Estimated by a model fitted to DFT

| formula | symmetry | case | functional | remark | result |
|---|---|---|---|---|---|
| wurtzite AlN | P63mc | Fe on Al's site next to Mn on Al's site | estimated HSE06 | shallow levels aren't counted | transition level above valence band (0/-1) 2.24 eV |
| 4H-silicon carbide | P6_3mc | Zn–P defect pair (Zn_{Si}–P_{C}) | surrogate HSE06 | - | binding energy (positive if they attract) (P_C(+1) + Zn_Si(-2) → P_C–Zn_Si(-1)) 1.32 eV |
| α-gallium(III) nitride | - | O–N defect pair (O_{i}–N_{i}) | ML-predicted HSE06 | shallow levels aren't counted | transition level above valence band (+2/+1) 0.48 eV |
| ZnTe | F-43m | Sb migration by the interstitial mechanism, zinc-blende, charge -1 | ML-predicted r²SCAN | - | migration barrier 0.81 eV |
| rutile titania | - | interstitial Y (Y_{i}) diffusion, triply positive | ML-estimated r²SCAN | - | migration barrier 1.46 eV |
| rhombohedral LAO | R-3c | Ta–Ba defect pair (Ta_{Al}–Ba_{La}) | ML-predicted HSE06 | - | binding energy (positive if they attract) (Fermi level at the conduction band's bottom) 0.17 eV |
| diamond cubic silicon | Fd-3m | interstitial vanadium atom neighboring an interstitial F atom | ML-estimated HSE06 | shallow levels aren't counted | transition level above valence band (+1/0) 0.67 eV |
| zircon-type hafnium orthosilicate | - | interstitial B (B_{i}) diffusion, singly positive | ML-predicted HSE06 | - | migration barrier 1.24 eV |
| InGaAs2 | P-4m2 | Ni migration by the interstitial mechanism, ordered zinc-blende, charge +2 | surrogate HSE06 | - | migration barrier 0.61 eV |
| rutile stannic oxide | - | interstitial N (N_{i}) diffusion, singly negative | estimated r²SCAN | - | migration barrier 1.43 eV |
| wurtzite ZnO | P63mc | vacancy of Zn next to interstitial F | ML-HSE06 | - | binding energy (positive if they attract) (between neutral defects) 2.05 eV |
| β-gallium(III) oxide | - | interstitial vanadium atom neighboring the O self-interstitial | ML-predicted HSE06 | - | binding energy (positive if they attract) (between neutral defects) 3.15 eV |
| 2H-tungsten disulphide | P6_3/mmc | C–As defect pair (C_{S}–As_{W}) | ML-estimated HSE06 | shallow levels aren't counted | transition level above valence band (-1/-2) 1.32 eV |
| sinoite (disilicon dinitride oxide) | - | N–As defect pair (N_{O}–As_{O}) | ML-estimated HSE06 | shallow levels aren't counted | transition level above valence band (+2/+1) 0.7 eV |
| zinc-blende gallium(III) arsenide | - | V_{As}-mediated S_{As} diffusion, net charge 0 | ML-predicted HSE06 | - | migration barrier 2.56 eV |
| C | Fd-3m | Ag on C's site next to interstitial O | ML-HSE06 | shallow levels aren't counted | transition level above valence band (-2/-3) 4.88 eV |
| monoclinic hafnia | P2_1/c | Be–Si defect pair (Be_{i}–Si_{Hf}) | ML-HSE06 | - | binding energy (positive if they attract) (Fermi level at the conduction band's bottom) 1.04 eV |
| alpha-quartz SiO2 | P3221 | interstitial F next to interstitial Si | ML-estimated HSE06 | - | binding energy (positive if they attract) (Fermi level at the conduction band's bottom) -0.32 eV |
| ordered Hf0.5Zr0.5O2 | Pc | Mn–F defect pair (Mn_{i}–F_{i}), ordered alloy phase | surrogate HSE06 | - | binding energy (positive if they attract) (Fermi level at the conduction band's bottom) 0.14 eV |
| diamond-cubic germanium | - | V_{Ge}-mediated Se_{Ge} diffusion, net charge 0 | estimated r²SCAN | - | migration barrier 1.41 eV |
| zinc-blende Si0.5Ge0.5 | - | Cr–Ag defect pair (Cr_{i}–Ag_{Ge}), ordered alloy phase | ML-HSE06 | - | binding energy (positive if they attract) (Ag_Ge(-1) + Cr_i(0) → Ag_Ge–Cr_i(-1)) 1.44 eV |
| GeO2 | P3121 | Fe migration by the interstitial mechanism, α-quartz, charge +1 | ML-r²SCAN | - | migration barrier 0.23 eV |
| garnet Y3Al5O12 | - | interstitial Ru (Ru_{i}) diffusion, triply positive | ML-predicted r²SCAN | - | migration barrier 1.3 eV |
| alpha-Al2O3 | R-3c | Mo on Al's site next to Sb on Al's site | ML-HSE06 | shallow levels aren't counted | transition level above valence band (-1/-2) 6.99 eV |